Surrogate-model predictions

| crystal | symmetry | theory | estimated direct gap E_g,dir with spin-orbit coupling included [eV] |
|---|---|---|---|
| KVN₂ | No. 122 | ML-DFT-HSE06 | 1.95 |
| Mg₅Sc₂Ta₃Sb₃O₂₃ | No. 35 | ML-DFT-HSE06 | 4.37 |
| CsLiO | No. 62 | ML-DFT-HSE06 | 3.87 |
| Th2Re9Ni6S23 | C2/c | ML-DFT-HSE06 | 1.36 |
| Mg₃GaSb₃ | No. 62 | ML-DFT-r2SCAN | 0.34 |
| ZrHTeI | No. 160 | ML-DFT-HSE06 | 2.15 |
| TlSrCl₃ | No. 11 | ML-r2SCAN+rVV10 | 4.10 |
| SrTaO(IO₃)₅ | No. 9 | ML-DFT-HSE06 | 4.44 |
| SrBaHgP₂ | No. 36 | ML-DFT-HSE06 | 0.91 |
| CaTiO₃ | No. 62 | ML-DFT-r2SCAN | 2.80 |
| Cs₂NaSbCl₆ | No. 225 | ML-r2SCAN+rVV10 | 3.46 |
| Tl₂SiSe₃ | No. 2 | ML-DFT-HSE06 | 2.07 |